* Na4CdBr6 (R-3c, No. 167): ML-hybrid DFT (HSE06) high-frequency dielectric constant 3.08
* RbSbO3 (P-31c, No. 163): ML-hybrid DFT (HSE06) high-frequency dielectric constant 2.93
* Mg9Al2P8 (Cc, No. 9): ML-HSEsol high-frequency dielectric constant 7.54
* Te2MoN2O4 (Cm, No. 8): ML-hybrid DFT (HSE06) high-frequency dielectric constant 5.66
* Sr2SbS4 (Pnma, No. 62): ML-hybrid DFT (HSE06) high-frequency dielectric constant 4.80
* Zr3PO6 (R-3): ML-PBEsol+U high-frequency dielectric constant 6.49
* FePdF6 (R-3, No. 148): ML-r2SCAN+U and HSE06 high-frequency dielectric constant 3.40
* Ca3SbCl3 (Pm-3m, No. 221): ML-r2SCAN and r2SCAN+rVV10 high-frequency dielectric constant 4.42